Estimates, from a fitted model

Columns: ML-estimated C11 [GPa]; ML-estimated highest optical mode frequency [cm⁻¹]
EuSb12Pt4: 144 189
Cs$_2$CaV$_4$O$_{12}$: 88 989
CaO9Sb2Sr3: 201 762
Sb$_{6.3}$Te$_{0.7}$Mo$_3$: 185 266
Al$_{0.8}$Co$_{6.32}$W$_{0.616}$Mo$_{0.264}$: 279 322
SrLa$_2$Br$_2$O$_9$: 107 756
Ce2Mg2Si3: 128 373
AlCo3: 217 333
Zn$_3$Al$_2$(SiO$_4$)$_3$: 294 1014
Mg$_{0.99}$Zn$_{0.01}$O$_2$H$_2$: 158 3996
Zn$_2$Co [P6$_3$/mmc]: 193 273
MgSi$_4$O$_9$: 212 1151
Ta$_{0.44}$Al$_{0.8}$Co$_{6.32}$W$_{0.44}$: 274 347
Zr$_{0.2}$Fe$_{2.78}$Sn: 181 286
Pt$_3$C: 304 612
YbO$_3$ [Pm$\bar{3}$m]: 224 857
Sr$_{0.8}$Ba$_{0.2}$Fe$_2$O$_4$ [Fd$\bar{3}$m]: 143 799
RbV$_2$CdF$_{13}$: 38.6 766
GdOs$_4$Sb$_{12}$: 190 233
SbIF$_{12}$ [Pa$\bar{3}$]: 19.0 812
Mn23Sn54Al23 [Fm-3m]: 114 271